ZnFe2B2Se2S3 in Cmmm by ML-DFT (r2SCAN) => Tr(κ_L)/3 of the isotopically pure material at 300 K (BTE, r2SCAN functional) 8.4 W/(m·K)
CoCr₂Ni in Pmmm by ML-DFT (r2SCAN) => bulk modulus K 145 GPa
AsYZr in I4/mmm by ML-r2SCAN+rVV10 (remark: without LO-TO splitting) => highest-frequency Γ mode without LO–TO splitting 234 cm-1
IrPd₃ in Pmmn by ML-DFT (r2SCAN) => mean linear CTE at 300 K 10.6 ×10⁻⁶ K⁻¹
AlNbPd₃Pt₄ in Pmm2 by ML-DFT (r2SCAN) => bulk modulus K 226 GPa
cubic KMgF₃(100)/rhombohedral Bi(0001) by ML-r2SCAN+rVV10 (remark: this method failed a lab check) => interface separation energy 0.32 J/m²
Sc2GeSi3 in C2221, Si migration by the interstitial mechanism, path: the easiest by ML-r2SCAN on a learned potential's paths => E_m 0.33 eV
CuAl₂/SiGe(110) contact by ML-DFT (r2SCAN) => interface energy 1.00 J/m²
F₂GeH₄N₂ in C2/m by ML-DFT (r2SCAN) => elastic shear modulus 20.5 GPa
K4CuAgBi2 in C2/m, (001) surface by ML-DFT (r2SCAN) => specific surface energy 0.22 J/m²
Ni₃O₂₁Sn₃Ta₇W₂ in C2/c, (100) surface plane by ML-DFT (r2SCAN) => ΔE_CO* (r2SCAN) -0.76 eV
a-Hf₀.₄₉Zr₀.₂₆Y₀.₂₅O₁.₈₈ by ML-r2SCAN with HSE06's shift (remark: a learned potential made the glass; this method failed a lab check) => estimated band gap energy by the Tauc method 5.32 eV
In₂Mo₁₅ScV in P3m1 by ML-DFT (r2SCAN) => elastic shear modulus 96 GPa
Cl₁₀KNi₃Rb₃ in Cmcm, (010) surface plane by ML-r2SCAN+U => ionization energy 5.92 eV
a-Si₀.₉₂Ge₀.₀₈Ox by ML-DFT (r2SCAN) (remark: a learned potential made the glass) => static relative permittivity 3.88
AlHf₃Pd₄ in P4/mmm by ML-DFT (r2SCAN) => unscreened plasma frequency ω_p from the r²SCAN functional 4.77 eV
Co(0001) on NiGe(011) (MnP structure) by ML-r2SCAN+rVV10 (remark: this method failed a lab check) => work of interfacial separation per unit area 2.88 J/m²
C10H12ILa5O3 in P21 by ML-r2SCAN+rVV10 => effective mass of holes 4.2 m0
Al₄Cs₃In₈Pt₃ in Pmma by ML-DFT (r2SCAN) => elastic shear modulus 19.0 GPa
junction between β-(In₀.₂₅Ga₀.₇₅)₂O₃ and β-Al₁.₂₅In₀.₂₅Ga₀.₅O₃, strained to β-Ga₂O₃ (010) by an ML model of a dielectric-dependent hybrid + spin-orbit coupling (remark: this method failed a lab check) => conduction band discontinuity ΔE_c (positive if higher in the second layer) 1.26 eV
Ir₂TlZn in Fm3̄m by ML-r2SCAN, quasi-harmonic to first order => r²SCAN orientation-averaged coefficient of linear thermal expansion at 300 K 12.3 ×10⁻⁶ K⁻¹
amorphous Ga-Ge alloy (20 at.% Ge, balance Ga) by ML-hybrid DFT (HSE06) (remark: a learned potential made the glass) => estimated electronic gap not counting tail states 1.87 eV
Be(0001) on ZrO2(110) (polar orthorhombic hafnia structure) by ML-r2SCAN+rVV10 (remark: this method failed a lab check) => work of interfacial separation per unit area 1.51 J/m²
Mn₉Mo₂Si₃Ti₄ in P4̄m2 by ML-DFT (r2SCAN) => elastic shear modulus 99 GPa